# Estimates from a network trained on simulations (not first-principles results)

hexagonal TiMoN2 (P-6m2), (0001) surface by ML-RPBE → H adsorption energy (RPBE) -0.78 eV
SrGeO3/NaSbO3 on Sr0.5Pb0.5TiO3(001) by an ML model of a dielectric-dependent hybrid + spin-orbit coupling (remark: this method failed a lab check) → ΔEv (SrGeO3 relative to NaSbO3) 0.91 eV
tetragonal LaY2Au3 (P4/mmm), (101) surface by ML-DFT-r2SCAN → work function Φ 3.08 eV
AgInSe2 (I-42d) by ML-r2SCAN, averaged at 300 K, over all directions → average hole effective mass 0.65 m_e
cubic BaAgTiTaO6 (F-43m) by ML-DFT-HSE06 → clamped-ion dielectric permittivity ε(∞) 5.42
a-SiSbSe (atomic ratio Si:Sb:Se = 20:17:63) by ML-DFT-r2SCAN (remark: a learned potential made the glass) → static dielectric constant 10.8
O-terminated diamond(111)–AuCu interface by ML-r2SCAN with HSE06 band edges (remark: this method failed a lab check) → electron Schottky barrier 3.82 eV
monoclinic beryllium difluoride (Cm) by ML-r2SCAN+rVV10 → predicted band gap 7.71 eV
tetragonal MgVO2 (I4_1/amd) by ML-DFT-r2SCAN → effective mass of a hole (m*h) 6.8 m_e
N-terminated diamond(111)–VAu2 interface by ML-r2SCAN with HSE06 band edges (remark: this method failed a lab check) → electron Schottky barrier 0.87 eV
Cs2HgO2 (I4/mmm), (101) surface, from the bulk band edges by ML-DFT-r2SCAN → valence band maximum below the vacuum level 3.11 eV
amorphous Hf45Ti32Cr23 oxide by ML-r2SCAN with HSE06's shift (remark: a learned potential made the glass; this method failed a lab check) → predicted Eg (Tauc) 3.92 eV
NaAgAl2Se4 (I-4) by ML-r2SCAN+D4 → predicted band gap 2.35 eV
cubic Ac3SnO (Pm-3m) by ML-DFT-r2SCAN → resistivity ρ at 300 K 38.1 μΩ cm
a-Ga31.6Y8.4O60 by an ML model of a learned potential → mass per unit volume 4.47 g/cm³
Fm-3m Cu(100) on P3221 CaIr2P2(10-10) by ML-r2SCAN+rVV10 with HSE06 band edges (remark: this method failed a lab check) → electron Schottky barrier 0.46 eV
cubic Zr(BH4)4 (P-43m) by ML-r2SCAN+rVV10 → bulk modulus 10.3 GPa
orthorhombic BaPd2Co2 (Fddd), neutral V_Ba defect, barium-rich environment by ML-DFT-r2SCAN → formation energy 2.73 eV
LaDyO3/4H-SiC heterojunction by ML-r2SCAN with hybrid band edges (remark: a learned potential made the glass; this method failed a lab check; 4f levels left out) → conduction band offset (LaDyO3 minus 4H-SiC) -0.08 eV
cubic lanthanum monoxide (Fm-3m) by ML-DFT-r2SCAN → resistivity ρ at 300 K 19.2 μΩ cm
orthorhombic Sr5Ga6O14 (Cmc2_1), Sr_Ga defect by ML-r2SCAN with HSE06 band edges (remark: further charges may be stable) → E(-/0) - E_VBM 1.60 eV
cubic LaCd(110)/hexagonal MgTe(10-10) interface by ML-r2SCAN+rVV10 with HSE06 band edges (remark: this method failed a lab check) → electron Schottky barrier 0.99 eV
orthorhombic Hf5Zr3ScAl3Ag3 (Imma) by ML-DFT-r2SCAN → predicted band gap 0.00 eV
Cs4Pd16Pt16S9 (Imma) by ML-DFT-r2SCAN → modulus of elasticity in shear 24.8 GPa